Calculated results with some random noise added

The N–F complex (N$_\text{O}$–F$_\text{O}$) in sinoite (disilicon dinitride oxide) was studied in approximate DFT-HSE06 (remark: F_O–N_O(-2) has rearranged away from the named sites), where its binding energy for F$_\text{O}^{1-}$ + N$_\text{O}^{1-}$ → (F$_\text{O}$-N$_\text{O}$)$^{2-}$ (> 0 is attractive) equals -0.36 eV.
Within approximate DFT-HSE06, Cl on O's site next to interstitial H in monoclinic ZrO2 (P21/c) is found to have a binding energy for neutral defects (> 0 is attractive) of 1.62 eV.
The H–Al complex (H$_\text{i}$–Al$_\text{Ge}$) in rutile germania was studied in approximate DFT-HSE06, where its binding energy for neutral defects (> 0 is attractive) equals 4.2 eV.
Within approximate DFT-HSE06, the vacancy–S complex (V$_\text{Ga}$–S$_\text{P}$) in zinc-blende gallium(III) phosphide (F$\bar{4}$3m) (remark: v_Ga can rearrange into a lower defect) is found to have a binding energy for E$_F$ at the VBM (> 0 is attractive) of 0.64 eV.
Be$_\text{i}$ migration in wurtzite zinc(II) oxide (P6$_3$mc) (+2 charge state) was studied in approximate DFT-r2SCAN, where its E$_{mig}$ within the (0 0 1) plane equals 0.54 eV.
Within approximate DFT-HSE06, the F–C complex (F$_\text{O}$–C$_\text{O}$) in low quartz (silicon dioxide) (remark: C_O–F_O(+1) has rearranged away from the named sites) is found to have a binding energy for C$_\text{O}^{0}$ + F$_\text{O}^{1+}$ → (C$_\text{O}$-F$_\text{O}$)$^{1+}$ (> 0 is attractive) of 1.04 eV.
Within approximate DFT-HSE06, the vacancy–C complex (V$_\text{As}$–C$_\text{As}$) in zinc-blende gallium(III) arsenide (remark: v_As can rearrange into a lower defect) is found to have a binding energy for C$_\text{As}^{1-}$ + V$_\text{As}^{1-}$ → (C$_\text{As}$-V$_\text{As}$)$^{2-}$ (> 0 is attractive) of 0.31 eV.
Within approximate DFT-HSE06, the N–Hf complex (N$_\text{O}$–Hf$_\text{Al}$) in θ-aluminum oxide (C2/m) is found to have an E$_c$ − ε(1+/0) of 4.72 eV.
The Cl–B complex (Cl$_\text{C}$–B$_\text{C}$) in 4H-silicon carbide was studied in approximate DFT-HSE06, where its ε(1-/2-) − E$_v$ equals 2.99 eV.
Within approximate DFT-HSE06, the Si–Mg complex (Si$_\text{Hf}$–Mg$_\text{Hf}$) in hafnia (HfO$_2$) (Pca2$_1$) (remark: some electrons of Mg_Hf–Si_Hf(-4) may be the host's own; Mg_Hf–Si_Hf(-4) may not be converged) is found to have a binding energy for Mg$_\text{Hf}^{2-}$ + Si$_\text{Hf}^{2-}$ → (Mg$_\text{Hf}$-Si$_\text{Hf}$)$^{4-}$ (> 0 is attractive) of -0.21 eV.
Within approximate DFT-r2SCAN, Ru$_\text{i}$ migration in rutile stannic oxide (P4$_2$/mnm) (+3 charge state, unpaired electrons: 1) (remark: r2SCAN's barrier changed by -0.32 eV from the smaller supercell to the larger, so it may not be converged in the cell's size; If the spin changes on the way, to 3 unpaired electrons, the barrier in r2SCAN could be as low as 1.95 eV; If the spin changes on the way, to 3 unpaired electrons, the barrier in HSE06 could be as low as 2.03 eV) is found to have a migration barrier E$_m$ in the [1 $\bar{1}$ 0] direction of 2.02 eV.
Within approximate DFT-HSE06, the F–Au complex (F$_\text{i}$–Au$_\text{Si}$) in diamond cubic silicon (Fd$\bar{3}$m) is found to have an ε(1+/0) − E$_v$ of -0.01 eV.
The vacancy–P complex (V$_\text{Se}$–P$_\text{Se}$) in 2H-tungsten diselenide (P6$_3$/mmc) was studied in approximate DFT-HSE06, where its E$_c$ − ε(0/1-) equals 0.64 eV.
The vacancy–Te complex (V$_\text{Ga}$–Te$_\text{Sb}$) in zinc-blende gallium antimonide was studied in approximate DFT-HSE06, where its binding energy for Te$_\text{Sb}^{1+}$ + V$_\text{Ga}^{2-}$ → (Te$_\text{Sb}$-V$_\text{Ga}$)$^{1-}$ (> 0 is attractive) equals 1.09 eV.
The N–Al complex (N$_\text{O}$–Al$_\text{In}$) in bixbyite indium(III) oxide was studied in approximate DFT-HSE06, where its binding energy for Al$_\text{In}^{0}$ + N$_\text{O}^{2+}$ → (Al$_\text{In}$-N$_\text{O}$)$^{2+}$ (> 0 is attractive) equals 1.05 eV.
The vacancy–Ca complex (V$_\text{Ga}$–Ca$_\text{Ga}$) in β-gallium(III) oxide (C2/m) was studied in approximate DFT-HSE06 (remark: Ca_Ga–v_Ga(0) can rearrange into a lower defect; Ca_Ga–v_Ga can rearrange into a lower defect; v_Ga can rearrange into a lower defect), where its binding energy for neutral defects (> 0 is attractive) equals 1.52 eV.
Within approximate DFT-HSE06, the Si–C complex (Si$_\text{Ga}$–C$_\text{As}$) in CuAu-I ordered In$_{0.5}$Ga$_{0.5}$As (P$\bar{4}$m2) (alloy in an ordered configuration) (remark: C_As–Si_Ga(0) can rearrange into a lower defect) is found to have a binding energy for E$_F$ at midgap (> 0 is attractive) of 0.71 eV.
The N–Al complex (N$_\text{O}$–Al$_\text{Hf}$) in ordered Hf$_{0.5}$Zr$_{0.5}$O$_2$ (Pc) (alloy in an ordered configuration) was studied in approximate DFT-HSE06, where its binding energy for Al$_\text{Hf}^{1-}$ + N$_\text{O}^{1-}$ → (Al$_\text{Hf}$-N$_\text{O}$)$^{2-}$ (> 0 is attractive) equals -0.28 eV.
Vacancy-mediated Be diffusion on the In sublattice in zinc-blende indium(III) phosphide (F$\bar{4}$3m) (-4 charge state) was studied in approximate DFT-r2SCAN (remark: The guest and the vacancy have formal charges of one sign, so they may repel, and be kept together only by the definition), where its energy barrier for three-dimensional migration equals 2.09 eV.
Within approximate DFT-HSE06, the In–As complex (In$_\text{Ga}$–As$_\text{N}$) in wurtzite gallium(III) nitride is found to have a binding energy for neutral defects (> 0 is attractive) of -0.3 eV.
Within approximate DFT-HSE06, the Zn–Na complex (Zn$_\text{Cu}$–Na$_\text{Cu}$) in cuprite copper(I) oxide is found to have a binding energy for Na$_\text{Cu}^{0}$ + Zn$_\text{Cu}^{1-}$ → (Na$_\text{Cu}$-Zn$_\text{Cu}$)$^{1-}$ (> 0 is attractive) of 0.61 eV.
The vacancy–O complex (V$_\text{Ca}$–O$_\text{F}$) in alpha-calcium fluoride was studied in approximate DFT-HSE06 (remark: O_F–v_Ca can rearrange into a lower defect; the host may rearrange around O_F(+1); the host may rearrange around v_Ca(+1); a lower state of v_Ca(+1) may be missing), where its binding energy for O$_\text{F}^{1+}$ + V$_\text{Ca}^{1+}$ → (O$_\text{F}$-V$_\text{Ca}$)$^{2+}$ (> 0 is attractive) equals 2.85 eV.
The Hf–Ge complex (Hf$_\text{Y}$–Ge$_\text{Y}$) in cubic yttria was studied in approximate DFT-HSE06, where its binding energy for neutral defects (> 0 is attractive) equals 2.77 eV.
Within approximate DFT-HSE06, Al-site Zr (Zr$_\text{Al}$) in wurtzite aluminum nitride (P6$_3$mc) is found to have an ε(1+/0) − E$_v$ of 4.6 eV.
Within approximate DFT-HSE06, the H–N complex (H$_\text{i}$–N$_\text{O}$) in A-type lanthana (remark: the host may rearrange around N_O–H_i(+2); the host may rearrange around N_O(+1)) is found to have a binding energy for N$_\text{O}^{1+}$ + H$_\text{i}^{1+}$ → (N$_\text{O}$-H$_\text{i}$)$^{2+}$ (> 0 is attractive) of 0.23 eV.
Within approximate DFT-HSE06, the vacancy–O complex (V$_\text{W}$–O$_\text{S}$) in 2H-tungsten disulphide is found to have a binding energy for O$_\text{S}^{0}$ + V$_\text{W}^{1-}$ → (O$_\text{S}$-V$_\text{W}$)$^{1-}$ (> 0 is attractive) of 0.69 eV.
Within approximate DFT-HSE06, the H–H complex (H$_\text{i}$–H$_\text{i}$) in 2H-molybdenum disulphide is found to have a binding energy for H$_\text{i}^{0}$ + H$_\text{i}^{0}$ → (H$_\text{i}$-H$_\text{i}$)$^{0}$ (> 0 is attractive) of 2.5 eV.
Within approximate DFT-HSE06, the vacancy–F complex (V$_\text{La}$–F$_\text{O}$) in rhombohedral LAO (R$\bar{3}$c) is found to have a binding energy for F$_\text{O}^{1+}$ + V$_\text{La}^{1+}$ → (F$_\text{O}$-V$_\text{La}$)$^{2+}$ (> 0 is attractive) of 0.15 eV.
Within approximate DFT-HSE06, As on Te's site next to a vacancy of Te in zinc-blende CdTe (F-43m) (remark: the host may rearrange around As_Te–v_Te(-1)) is found to have a binding energy for As$_\text{Te}^{1-}$ + V$_\text{Te}^{0}$ → (As$_\text{Te}$-V$_\text{Te}$)$^{1-}$ (> 0 is attractive) of 0.39 eV.
Within approximate DFT-HSE06, P migration by the interstitial mechanism in MgO (Fm-3m) (rock-salt, charge -1) is found to have an energy barrier for three-dimensional migration of 1.08 eV.
Al$_\text{i}$ migration in zircon-type hafnium orthosilicate (I4$_1$/amd) (+3 charge state) was studied in approximate DFT-r2SCAN, where its migration barrier E$_m$ in the [0 0 1] direction equals 0.57 eV.
The Li–Ga complex (Li$_\text{i}$–Ga$_\text{Ge}$) in diamond-cubic germanium (Fd$\bar{3}$m) was studied in approximate DFT-HSE06, where its binding energy for E$_F$ at the CBM (> 0 is attractive) equals 0.51 eV.